Rough figures, taken from calculations and perturbed at random.

With exchange and correlation described by approximate DFT-HSE06, the association energy (positive means attraction) for neutral defects for substitutional boron on the carbon site neighboring substitutional magnesium on the silicon site in 4H-silicon carbide (P63mc) (remark: B_C–Mg_Si can rearrange into a lower defect) is 1.59 eV.
For a boron substitutional neighboring a carbon substitutional in silicon, the association energy (positive means attraction) for neutral defects at the approximate DFT-HSE06 level of theory is about -1.16 eV.
The value we adopt for the approximate DFT-r2SCAN energy to transfer the dopant from the GaAs interior to the interface of the AlAs/GaAs(001) heterostructure with an interfacial As atom replaced by Se (sheet concentration of 1.56×10¹⁴ atoms/cm²) is -0.09 eV.
Using approximate DFT-r2SCAN, we find that the energy to transfer the dopant from the In0.25Ga0.75N interior to the interface for Fe_Ga or Fe_In at the In0.25Ga0.75N/GaN(0001) interface (sheet concentration of 2.85×10¹⁴ atoms/cm²) (remark: a nearly equal site gives another shift) is -0.03 eV.
The table lists the approximate DFT-HSE06 (0/+2) charge transition level below the CBM for substitutional gallium on the cadmium site neighboring substitutional indium on the cadmium site in cadmium telluride as about 0.03 eV.
[approximate DFT-HSE06] The energy to transfer the dopant from the In0.5Al0.5As interior to the interface for Fe in place of Al, Ga or In at the interface of In0.5Al0.5As on In0.5Ga0.5As(001) (1.44×10¹⁴ per cm²) is -0.08 eV.
The approximate HSE06 with spin–orbit coupling data give the electron barrier from InAs into Al0.25Ga0.75Sb for the junction between InAs and AlGaSb (Al content 25%) grown on InAs(001) as about 0.95 eV.
Applied to diffusion of the Pd_Ta-Va_Ta complex in tantalum (Im-3m, bcc), approximate DFT-r2SCAN gives the diffusion activation energy as 4.35 eV.
